Machine-learning estimates, not calculations

At the ML-predicted HSE06 level, an interstitial Cu atom as a nearest neighbour of one Cu atom in an interstitial position in monoclinic HfO2 (remark: shallow levels aren't counted) shows a transition level above valence band (+4/+3) of 1.85 eV.